crystal; symmetry; system; method; remark; result
SrTiO3/Sr0.5Pb0.5SnO3 on a (001) Ba0.5Pb0.5Sn0.5Ti0.5O3 substrate; -; -; an ML model of a dielectric-dependent hybrid + SOC; this method failed a lab check; conduction band step from SrTiO3 to Sr0.5Pb0.5SnO3 0.10 eV
calcium plutonium bromide (CaPu3Br8); R-3m; -; ML-r²SCAN+rVV10; -; predicted energy gap 0.00 eV
amorphous Zn60Ca40 oxide; -; -; ML-r²SCAN with HSE06's shift; "a learned potential made the glass; this method failed a lab check"; predicted Tauc-plot optical bandgap 2.90 eV
non-crystalline Y0.57Si0.43O1.715; -; -; ML-r²SCAN+rVV10; a learned potential made the glass; formation energy -3.51 eV atom⁻¹
C12H22N4O2; Fdd2; -; ML-r²SCAN+rVV10; -; electron band mass 5.8 m₀
K12Cr3MoN12; P2/c; (11-1) surface; ML-r2SCAN meta-GGA; -; ionisation energy 2.14 eV
ScRe2 on an AlGaAs2(110) substrate; -; -; ML-r²SCAN with HSE06 band edges; this method failed a lab check; n-type Schottky barrier 0.63 eV
Y5Mg6Zn2In3 intermetallic; P4/nmm; In and Zn on each other's sites, charge: 0; ML-r2SCAN meta-GGA; -; site-exchange energy for two neighboring atoms 0.30 eV
Y2O2F2; P-3m1; (0001) surface plane; ML-r²SCAN+rVV10; -; ionisation energy 6.85 eV
amorphous Ge64Co23Al13 oxynitride with 7% N; -; -; ML-r²SCAN+rVV10; a learned potential made the glass; formation energy -1.81 eV atom⁻¹
SnBa2OF6; Cc; -; ML-r2SCAN meta-GGA; -; electron band mass 0.66 m₀
MoSSe monolayer (S side down) supported on Al(100); -; -; ML-r²SCAN+rVV10; -; W_ad (unrelaxed) 0.49 J/m²
barium zirconium vanadium oxide (BaZrVO4); P-42_1m; -; ML-r²SCAN+U; -; G-modulus 72 GPa
Fe2HfO4; C2/c; -; ML-r²SCAN+U; -; formation energy per atom -2.46 eV atom⁻¹
amorphous Mg26Ta25In25Zn24 oxide; -; -; ML-r²SCAN+rVV10; a learned potential made the glass; mass density (ρ) 6.44 g cm⁻³
amorphous Al53Si47 oxynitride with 46% N; -; -; ML-r²SCAN+rVV10; a learned potential made the glass; formation energy -2.16 eV atom⁻¹
monolayer ZrS2 on Ta2Se; -; -; ML-r²SCAN+rVV10 with HSE06 band edges; this method failed a lab check; n-type Schottky barrier 0.26 eV
hexagonal Si3N4(10-10) covered by fcc Pd(100); -; -; ML-r²SCAN+rVV10 with HSE06 band edges; this method failed a lab check; n-type Schottky barrier 4.18 eV
tungsten iodide (WI6); P-3m1; -; ML-HSE06 hybrid DFT; -; predicted energy gap 0.54 eV
terbium magnesium sulfide (Tb2MgS4); I-42d; neutral vacant Mg site (VMg), Mg-rich; ML-r²SCAN+rVV10; -; energy of formation 4.97 eV
PdN2O6; P2_1/c; Y substitutional on Pd (YPd); ML-DD-RSH-CAM; further charges may be stable; (1-/0) defect level above the top of the valence band 4.25 eV
non-crystalline Sn0.7Zr0.18In0.12O1.94; -; -; ML-r²SCAN+rVV10; a learned potential made the glass; mass density (ρ) 6.39 g cm⁻³
WSSe monolayer (Se side down) supported on CoSi2(111); -; -; ML-r²SCAN+rVV10 with HSE06 band edges; this method failed a lab check; n-type Schottky barrier 1.68 eV
In; I4/mmm; dilute Cr solute; ML-r2SCAN meta-GGA; -; heat of solution ΔH_sol from the pure element 0.83 eV
Bi4Ge3Se12; I-43d; neutral vacant Bi site (VBi), Bi-rich; ML-r2SCAN meta-GGA; -; energy of formation 2.98 eV
gold scandium oxide (Au3ScO6); P-1; -; ML-r2SCAN meta-GGA; -; predicted energy gap 1.23 eV
Y2C on a GaN(0001) substrate; -; -; ML-r2SCAN meta-GGA; -; areal energy density of the interface -1.29 J/m²
β-Al0.25In0.25Ga1.5O3/β-Al0.5Ga1.5O3 on a (010) β-Al0.75Ga1.25O3 substrate; -; -; an ML model of a dielectric-dependent hybrid + SOC; this method failed a lab check; valence band step from β-Al0.5Ga1.5O3 to β-Al0.25In0.25Ga1.5O3 -0.02 eV
non-crystalline Si0.09Te0.13Se0.78; -; -; ML-r²SCAN with HSE06's shift; "a learned potential made the glass; this method failed a lab check"; predicted Tauc-plot optical bandgap 1.27 eV
cerium palladium germanide (CePd2Ge2); I4/mmm; -; ML-r2SCAN meta-GGA; -; bulk modulus B_0 113 GPa
Hf4GeN2; Cmcm; (112) surface; ML-r2SCAN meta-GGA; -; surface energy per unit area 1.76 J/m²
I4/mcm AgAuF4(100) on Fm-3m CaS(100); -; -; ML-r²SCAN+rVV10; this method failed a lab check; work per unit area to separate the interface into two free surfaces 1.06 J/m²